Lu3BiSb2 (space group P-3m1); ML-PBEsol + spin-orbit coupling; electron-phonon resistivity at 300 K: 22.5 μΩ·cm
Mo3RuB3 (space group Cmcm); ML-DFT-r2SCAN; electron-phonon resistivity at 300 K: 43.8 μΩ·cm